Estimates for ideal, clean interfaces

With ML-estimated r2SCAN+rVV10, we obtain for BaWO4 (001) with a Co (0001) overlayer (remark: this method failed a lab check: a work of adhesion's change between two substrates) a work of separation of 0.76 J/m².

With ML-estimated r2SCAN+rVV10, we obtain for CuInTe2 (110)/KYS2 (10-14) a work of separation of 0.42 J/m².

With ML-estimated r2SCAN+rVV10, we obtain for ZrTe2 (0001)/Pt (111) a work of separation of 1.29 J/m².

With ML-estimated r2SCAN+rVV10, we obtain for CdAs2 (110)/BeSiN2 (100) a work of separation of 0.96 J/m².

Calculations on BaSnO3 (110)/Sc2S3 (001) with ML-estimated r2SCAN+rVV10 yield a work of separation of 1.79 J/m².

With ML-estimated r2SCAN+rVV10, we obtain for SrMg (111)/Co2FeAl (110) a work of separation of 2.23 J/m².

With ML-estimated r2SCAN+rVV10, we obtain for VB2 (10-11)/CaHBr (001) (remark: this method failed a lab check: work of separation) a work of separation of 0.3 J/m².

With ML-estimated r2SCAN+rVV10, we obtain for Er (10-10)/SrHCl (001) (remark: this method failed a lab check: work of separation) a work of separation of 0.49 J/m².

Calculations on MoP (10-11)/Pb2ZrTiO6 (110) [perovskite (100)] with ML-estimated r2SCAN+rVV10 (remark: this method failed a lab check: work of separation) yield a work of separation of 1.83 J/m².

Calculations on CoAl (100)/AgCuS (010) with ML-estimated r2SCAN+rVV10 (remark: this method failed a lab check: work of separation) yield a work of separation of 3.46 J/m².

Calculations on Zr2InN (0001)/NdOBr (001) with ML-estimated r2SCAN+rVV10 (remark: this method failed a lab check: work of separation) yield a work of separation of 0.85 J/m².

With ML-estimated r2SCAN+rVV10, we obtain for WB (001)/YMg (110) a work of separation of 3.34 J/m².